Surrogate-model predictions

At the ML-predicted HSE06 level, a nearest-neighbor N_i–Co_i pair in hexagonal gallium mononitride shows an association energy ((Co_i-N_i)^{+2} formed from Co_i^{+1} + N_i^{+1}, energy cost of separating the pair) of 0.46 eV.
At the estimated HSE06 level, Bi on Si's site next to a vacancy of Ge in zinc-blende SiGe in F-43m (an ordered alloy) shows an association energy ((Bi_Si-V_Ge)^{-1} formed from Bi_Si^{+1} + V_Ge^{-2}, energy cost of separating the pair) of 2.2 eV.
At the ML-HSE06 level, Fe migration by the vacancy mechanism in ZnTe in F-43m (zinc-blende, on Zn's site, paired with a vacancy of Zn, charge +1) shows a migration barrier of 1.54 eV.
According to ML-predicted HSE06, a nearest-neighbor O_i–I_O pair in hafnium zirconate (HfZrO4) in No. 7 (an ordered alloy) has an association energy (Fermi energy at the conduction band edge, energy cost of separating the pair) of 0.71 eV.
According to surrogate r²SCAN, Ba migration by the interstitial mechanism in La2O3 in P-3m1 (hexagonal, charge +2) has a migration barrier of 1.33 eV.
At the ML-predicted HSE06 level, Cr_i migration in carbon (C) in No. 227 (diamond-cubic, q = 0) shows a migration barrier of 2.56 eV.
At the estimated r²SCAN level, H migration by the interstitial mechanism in SrTiO3 in I4/mcm (tetragonal, charge -1) shows a migration barrier of 0.91 eV.
At the estimated HSE06 level, a nearest-neighbor O_i–I_O pair in alpha-quartz silicon(IV) oxide in No. 154 shows an association energy ((I_O-O_i)^{-1} formed from I_O^{+1} + O_i^{-2}, energy cost of separating the pair) of 3.68 eV.
According to surrogate HSE06, a nearest-neighbor Hf_Ga–C_Ga pair in zincblende gallium monoarsenide in No. 216 has an association energy (neutral defects, energy cost of separating the pair) of 0.77 eV.
According to ML-estimated HSE06, a nearest-neighbor O_i–Ni_i pair in β-gallium sesquioxide has an association energy ((Ni_i-O_i)^{-2} formed from Ni_i^{0} + O_i^{-2}, energy cost of separating the pair) of 0.78 eV.
At the ML-estimated HSE06 level, a nearest-neighbor As_Se–Al_Zn pair in sphalerite zinc monoselenide shows an association energy ((Al_Zn-As_Se)^{0} formed from Al_Zn^{+1} + As_Se^{-1}, energy cost of separating the pair) of 0.77 eV.
According to ML-HSE06, a nearest-neighbor N_O–Be_Y pair in cubic yttrium sesquioxide (remark: shallow levels aren't counted) has a (+1/+2) double donor level above the valence band of 2.19 eV.